Rough figures, taken from calculations and perturbed at random.

Result for Si on B's site next to Si on B's site in h-BN (P63/mmc), approximate HSE06 level, binding energy (positive if they attract) (between neutral defects): 1.18 eV.
Question: For As on Ge's site next to Bi on Ge's site in diamond-cubic Ge (Fd-3m), what is the metastable transition level below conduction band (+2/+1) in approximate HSE06? Answer: about 0.78 eV.
For the 2D heterostructure LaOBr/WS<sub>2</sub> (remark: this method failed a lab check: barrier for holes), approximate r2SCAN+rVV10 with HSE06 band edges gives the hole barrier from the lower sheet into the upper as 2.39 eV.
The entry for a Fe<sub>Ga</sub>-Ca<sub>Ga</sub> pair in beta-gallium oxide (C2/m, monoclinic) records the approximate HSE06 binding energy (positive if they attract) (between neutral defects) as 0.50 eV.
